Machine-learning estimates, not calculations

ML-estimated HSE06 gives Fe on Al's site next to interstitial Li in alpha-Al2O3 (space group R-3c) a pair binding energy for a Fermi level at the valence band's top of -0.79 eV. ML-HSE06 hybrid DFT gives a complex of interstitial vanadium and a substitutional Sr impurity at the Sn site in α-OSn (space group P4/nmm) a binding energy for p-type limit, E_F = E_v (positive = bound) of 0.15 eV. surrogate HSE06 predicts that the Sr_Zr substitutional defect with a single Ta atom replacing Zr as its nearest neighbour in monoclinic ZrO2 (space group P21/c) (remark: shallow levels aren't counted) has a thermodynamic -1/-2 level above the valence band of 4.95 eV. ML-estimated HSE06 gives a nearest-neighbor pair of a C atom at an interstitial site and a S atom occupying a N site in wurtzite GaN a binding energy for S_N(+1) + C_i(0) → S_N–C_i(+1) of -0.14 eV. surrogate HSE predicts that the complex formed by gallium on the oxygen site and vanadium in an interstitial position in α-quartz germanium(IV) oxide (space group P3121) (remark: shallow levels aren't counted) has a transition level above valence band (+5/+3) of 1.34 eV. ML-predicted r2SCAN predicts that Cd-site Sc with an adjacent Cd vacancy, q = -1 in CdTe (space group F-43m) (zinc-blende) has an activation energy for migration of 1.22 eV. ML-predicted HSE06 predicts that a nearest-neighbor pair of zirconium replacing an yttrium atom and a titanium atom occupying an yttrium site in bixbyite Y2O3 has an energy lowering upon pairing, Ti_Y(-1) + Zr_Y(-1) → Ti_Y–Zr_Y(-2) of 0.07 eV. estimated HSE06 predicts that the nearest-neighbour pair of a vacant As site and F on the As sublattice in CuAu-I ordered InGaAs2 (space group P-4m2) (an ordered alloy) has a binding energy (positive if they attract) (F_As(+2) + v_As(+1) → F_As–v_As(+3)) of -0.16 eV. ML-predicted HSE06 gives B occupying one La site with the Y-on-La substitution as its nearest neighbour in hexagonal La2O3 (space group P-3m1) (remark: shallow levels aren't counted) a transition level above valence band (+2/+1) of 0.59 eV. estimated r2SCAN predicts that mobile interstitial Al in the -1 charge state in bulk 2H-MoS2 has a migration barrier of 1.3 eV. ML-estimated HSE06 gives C on B's site next to interstitial F in hexagonal BN (remark: shallow levels aren't counted) a ε(0/-1) referenced to the valence band edge of 5.13 eV. ML-predicted r2SCAN predicts that C_i in the 0 charge state in polar orthorhombic HfO2 has a kinetic barrier to long-range diffusion of 1.28 eV.